Read every value below as a machine-learned estimate of what the stated method would give, not as a calculation or measurement. Some random noise has been added.

With exchange and correlation described by surrogate r2SCAN, the segregation energy (negative when the best interface site is more stable than a site inside the semiconductor) for VN on Si(001) with one Cr atom in an interstitial position at the interface (remark: an idealized interface) is about -1.8 eV.
The predicted complex binding energy (sum of the two neutral formation energies minus that of the neutral pair) for a defect pair in SiGe with one N atom in place of a host Ge atom next to F at a site normally held by Si, using surrogate HSE06, is 2.6 eV.
For the first-neighbour pair formed by Ba on the Si sublattice and a single C interstitial in Si (Fd-3m) (remark: all defects neutral), the defect-defect binding energy at the surrogate HSE06 level of theory is 1.6 eV.
System: the Al(001)/C54-type TiSi2(111) boundary decorated with 3.7e14 B atoms per square centimetre (remark: this method has passed no lab check, and failed one on pairs that react); functional: surrogate r2SCAN+rVV10; film-substrate work of separation (including relaxation, with the impurity remaining on the surface where it is more stable): 1.9 J/m².
In surrogate HSE06, the binding energy (separated minus paired, all defects neutral) associated with a pair of adjacent defects in GaAs comprising the Bi-on-As substitution and the Ru-on-Ga substitution is 0.4 eV.
Next is a substitutional Mg atom where LaSi2 meets SiGe(001) (remark: an idealized interface), where surrogate r2SCAN puts the bulk-to-interface transfer energy (dopant energy at the best interface site minus that in the semiconductor) at -1.9 eV.
The surrogate HSE06 prediction for the binding energy of one Al atom in place of a host W atom as a nearest neighbour of interstitial B in bulk 2H-WSe2 (remark: all defects neutral) is 2.18 eV.
Turning to the Ru_i defect adjacent to an extra Au atom between lattice sites in germanium, the surrogate HSE06 pair stabilization energy (energy saved by combining two neutral defects into a neutral complex) amounts to 1.3 eV.
For the segregation energy (best interface site versus semiconductor bulk, negative values favour pile-up) for Pd on Si(111) with the Li_i defect at the interface (remark: an idealized interface), the surrogate r2SCAN value is -0.81 eV.
Based on surrogate HSE06, the binding energy (energy released when two neutral defects form a neutral pair) for the 1NN complex of the Li interstitial with a substitutional In atom in Si is estimated at 1.5 eV.
In surrogate HSE06, the pairwise binding energy associated with the 1NN complex of Pt at a site normally held by Te with a vacant Mo site in monolayer MoTe2 (remark: all defects neutral) is about 2.16 eV.
Here the interfacial work of separation (both surfaces relaxed, impurity retained by the one that binds it more strongly) for the Sb(0001)/TiSi2(001) (C54 structure) interface after the addition of 5.1 atoms/nm² of O (remark: not checked against measurements) is given by surrogate r2SCAN as 0.29 J/m².
Question: For substitutional Co on the Al site adjacent to an empty As lattice site in zinc-blende AlAs, what is the complex binding energy (sum of the two neutral formation energies minus that of the neutral pair) in surrogate HSE06? Answer: about 0.76 eV.
Evaluating the relaxed work of separation for Pd(111) on WO3(010) (monoclinic tungsten trioxide structure) with 9.0e14 F atoms per square centimetre where the two meet (remark: not checked against measurements) with surrogate r2SCAN gives 0.51 J/m².
Evaluating the impurity-modified work of separation for the Ta(110)/Mn5Si3-type Ti5Si3(10-10) boundary decorated with a sheet density of 1.2e15 C atoms per cm² (remark: this method has passed no lab check, and failed one on pairs that react) with surrogate r2SCAN+rVV10 gives 3.3 J/m2.
We report the surrogate HSE06 binding energy (drop in energy from two distant neutral defects to one neutral pair) for interstitial Sc paired with one Ag atom in place of a host Ti atom at nearest-neighbour distance in anatase TiO2 as about 5.30 eV.
Modelling a complex of a substitutional Hf atom and Br at a site normally held by Ge at nearest-neighbour separation in germanium with surrogate HSE06, one finds that the pairing energy (isolated neutral defects minus neutral pair, positive if bound) is 2.5 eV.
What does surrogate HSE06 give for the pair stabilization energy (energy saved by combining two neutral defects into a neutral complex) of Ge (Fd-3m) containing Re on the Ge sublattice and W on the Ge sublattice as nearest neighbours? 1.6 eV.
